Estimates, from a fitted model

Columns: ML-estimated band gap energy [eV]; ML-estimated volume per atom [Å^3]
La8As2S15 is 2.4 24.3
CaB2.1Te0.9 is 1.6 17.40
PrBr5O14 is 4.7 15.80
Cu1.99Zn0.88Cd0.15Sn0.99Se4 is 1.0 23.2
La3CuSnO7 is 2.7 14.79
In0.1Sc1.9Ti2O7 is 3.6 11.21
CeS2O8 is 3.4 13.65
YOBiS2 is 1.0 21.2
GaNbBa2O6 is 3.7 13.11
Zn0.85S0.94Ga0.06P0.15 is 2.8 20.0
SnK2Br3F3 is 3.2 25.3
Cu0.78In0.5Ga0.5Se2 is 1.3 23.5
SiW2Se2O4 is 1.7 16.69
NbCuO2N (Pm-3m) is 1.5 11.74
MgSi2Ag4Se6 is 2.0 23.4
CdHCl is 4.3 19.46